Estimated by a model fitted to DFT

At the surrogate r2SCAN+rVV10 level, CoSi(100) on LuMg(111) shows a work of separation of 3.1 J/m².

According to surrogate r2SCAN+rVV10, Bi(01-12) on Ti5Si4(001) has a work of separation of 2 J/m².

At the surrogate r2SCAN+rVV10 level, Pm-3m CsBr(110) on Pm-3m SrZrO3(110) shows a work of separation of 0.8 J/m².

At the surrogate r2SCAN+rVV10 level, Sb(01-15) on Bi(01-12) shows a work of separation of 0.6 J/m².

At the surrogate r2SCAN+rVV10 level, I4/mmm Bi2O2Te(101) on Fd-3m Ge(111) shows a work of separation of 1.1 J/m².

According to surrogate r2SCAN+rVV10, I4/mmm Y2BiO2(001) on P21/c NdS2(010) (remark: this method failed a lab check: work of separation) has a work of separation of 2.4 J/m².

At the surrogate r2SCAN+rVV10 level, NbGa3(101) on ZrSiO4(110) (remark: this method failed a lab check: work of separation) shows a work of separation of 1.1 J/m².

At the surrogate r2SCAN+rVV10 level, Zn(0001) on Pd2Si(0001) (Fe2P structure) (remark: this method has passed no lab check, and failed one on pairs that react) shows a work of separation of 2.1 J/m².

According to surrogate r2SCAN+rVV10, BaAg2(011) on Tb(10-10) has a work of separation of 1.4 J/m².

According to surrogate r2SCAN+rVV10, Ni3Ge(100) on YP(100) has a work of separation of 3.1 J/m².

According to surrogate r2SCAN+rVV10, Fe(110) in contact with Nb2O5(110) (B-type pentoxide type) (remark: this method failed a lab check: a work of adhesion's change between two substrates) has a work of separation of 1.6 J/m².

At the surrogate r2SCAN+rVV10 level, P-3m1 TiSe2(0001) on P21/c Co2Al9(011) shows a work of separation of 1.2 J/m².

At the surrogate r2SCAN+rVV10 level, Mg(0001) on Cr3C2(101) shows a work of separation of 2.7 J/m².

At the surrogate r2SCAN+rVV10 level, PdGa(100) on AlF3(01-12) (remark: this method failed a lab check: work of separation) shows a work of separation of 0.4 J/m².

According to surrogate r2SCAN+rVV10, VIr3(100) on V2B3(010) has a work of separation of 5.6 J/m².

At the surrogate r2SCAN+rVV10 level, PdCu3(110) on Th2N2Te(101) (remark: this method failed a lab check: work of separation) shows a work of separation of 1.7 J/m².

According to surrogate r2SCAN+rVV10, Fm-3m PtSn2(110) on F-43m BP(110) (remark: this method failed a lab check: work of separation) has a work of separation of 1.8 J/m².

At the surrogate r2SCAN+rVV10 level, YP(100) on YZn(110) shows a work of separation of 1.5 J/m².

At the surrogate r2SCAN+rVV10 level, t-ZrO2(100) on NaAlF4(010) shows a work of separation of 1.3 J/m².

According to surrogate r2SCAN+rVV10, Ba(110) in contact with TaN-terminated Ta2N(11−21) (ε-Fe2N type) (remark: this method has passed no lab check, and failed one on pairs that react) has a work of separation of 1.7 J/m².

At the surrogate r2SCAN+rVV10 level, TaIr3(111) on Te2O5(100) (remark: this method failed a lab check: work of separation) shows a work of separation of 2.8 J/m².

According to surrogate r2SCAN+rVV10, Mo2N(001) on YGe(001) has a work of separation of 2.3 J/m².

According to surrogate r2SCAN+rVV10, InGaSb2(100) [zincblende (110)] on AgInTe2(110) has a work of separation of 1 J/m².

According to surrogate r2SCAN+rVV10, Ni(111) on TiSi2(010) [Fddd] has a work of separation of 3.9 J/m².